ML estimates for real and hypothetical materials (not first-principles results):

[ML-r²SCAN] Zn3Mg (Pm-3m, no. 221), (110) slab: work function = 4.08 eV
[ML-r²SCAN] CaTi4N2 (Cmcm, no. 63): room-temperature resistivity = 41.6 μΩ cm
[ML-r²SCAN] Zn2PdLa2 (C2/m, no. 12): bulk modulus K = 57 GPa
[ML-r²SCAN+rVV10] As27Te64Se9 glass (remark: a learned potential made the glass): modulus of elasticity in tension = 18.6 GPa
[ML-HSE06] C14H12ClCuP2Bi4 (C2/c, no. 15): estimated bandgap energy = 2.26 eV
[ML-HSE06+D3] strontium bromide (P-3m1, no. 164): estimated bandgap energy = 5.66 eV
[ML-r²SCAN] Ge6Te40Se54 glass (remark: a learned potential made the glass): static k value = 20.2
[ML-r²SCAN+rVV10 with HSE06 band edges] cubic CsCl(110) with a monoclinic Cu2GeS3(010) overlayer, fit 2: valence band offset (Cu2GeS3 relative to CsCl) = 2.48 eV
[ML-r²SCAN] Mo2Ga4NaCs (P4mm, no. 99): estimated bandgap energy = 0.00 eV
[ML-HSE06] SnLi2SSe2 (P4_2nm, no. 102), vacancy on the Li sublattice (remark: further charges may be stable): ε(0/−) − E_v = 0.80 eV
[ML-HSE06] TaScBa2O6 (Fm-3m, no. 225), W substitutional on Ta (remark: further charges may be stable): ε(+/0) − E_v = 3.63 eV
[ML-r²SCAN] Ga2InIr3 (P4/mmm, no. 123), Ir/In site exchange, charge: 0: formation energy of a close antisite pair = 1.64 eV
[ML-r²SCAN with HSE06 band edges] Ba3RaZn2W2O12 (R3m), Li on O's site (remark: further charges may be stable): ε(+/0) − E_v = 3.68 eV
[ML-r²SCAN+rVV10] single-layer WS2 on a TiSe2 electrode: unrelaxed interfacial cleavage energy = 0.28 J/m^2
[ML-r²SCAN+rVV10] Sn20Ge18Si22S40 glass (remark: a learned potential made the glass): modulus of elasticity in tension = 36.4 GPa
[ML-r²SCAN] Sc2NiIr (Fm-3m): ΔE_f = -0.82 eV per atom
[ML-r²SCAN+U] NiGeF4 (Pmn21) (remark: without LO-TO splitting): highest-frequency Γ mode without LO–TO splitting = 553 cm⁻¹
[ML-r²SCAN] Rh2PCl2 (P-3m1, no. 164): bulk modulus K = 33.1 GPa
[ML-r²SCAN+rVV10] BiBa2At (R-3m, no. 166), for T = 300 K: κ_L (isotopically pure) = 1.20 W/(m K)
[ML-r²SCAN] Rh3Ir3Sn2 (I4/mmm, no. 139), (001) slab: work function = 4.33 eV
[ML-r²SCAN] HgY2O4 (P-1, no. 2): high-frequency dielectric constant ε_∞ (r2SCAN) = 4.27
[ML-r²SCAN+rVV10] amorphous Hf54Nb36La10 oxide (remark: a learned potential made the glass): modulus of elasticity in tension = 111 GPa
[ML-r²SCAN] Pt9HfY2 (P4/mmm, no. 123): elastic shear modulus = 88 GPa
[ML-r²SCAN+rVV10] In2SiS5 (P2_1/c, no. 14): elastic shear modulus = 17.3 GPa
[ML-r²SCAN+U] YGdO4 (I4_122, no. 98) (remark: without LO-TO splitting): highest-frequency Γ mode without LO–TO splitting = 812 cm⁻¹
[ML-r²SCAN] RuZr5Sb2 (I4/mcm, no. 140): plasma energy ħω_p = 2.58 eV
[ML-r²SCAN] largely disordered Zr3W–a-HfO2 interface (remark: a learned potential made the glass; this method failed a lab check): effective work function = 3.56 eV
[ML-r²SCAN+rVV10 with HSE06 band edges] Al4Sb3As (P-43m, no. 215), S substitutional on As, under the most favorable growth conditions for the defect (remark: further charges may be stable): formation energy with the Fermi level at midgap = 1.23 eV
[ML-r²SCAN and r²SCAN+rVV10] TiMn15O17 (Pmm2, no. 25): low-frequency dielectric constant = 16.4
[ML-r²SCAN+rVV10] (Al2O3)0.598(HfO2)0.361(Y2O3)0.041 glass (remark: a learned potential made the glass): energy of formation ΔE_f = -3.38 eV per atom
[ML-HSE06] AuYMgSe3 (Cmcm, no. 63), Y on the Mg site (remark: further charges may be stable): ε(+/0) − E_v = 1.70 eV
[ML-r²SCAN+rVV10] Ge15Si17Te44Se24 glass (remark: a learned potential made the glass): energy of formation ΔE_f = -0.10 eV per atom